{"formula": "zirconia with a Hf3Rh overlayer", "xc": "ML-DFT-r2SCAN", "remark": "a learned potential made the glass; this method failed a lab check", "WF_eff [eV]": 3.7}
{"formula": "zirconia with a crystalline Pb3MoN4 overlayer", "xc": "ML-DFT-r2SCAN", "remark": "a learned potential made the glass; this method failed a lab check", "WF_eff [eV]": 4.1}
{"formula": "Ta3Cd on amorphous SiO2", "xc": "ML-DFT-r2SCAN", "remark": "a learned potential made the glass; this method failed a lab check", "WF_eff [eV]": 3.8}
{"formula": "crystalline MoNbN2 on amorphous SiO2", "xc": "ML-DFT-r2SCAN", "remark": "a learned potential made the glass; this method failed a lab check", "WF_eff [eV]": 3.6}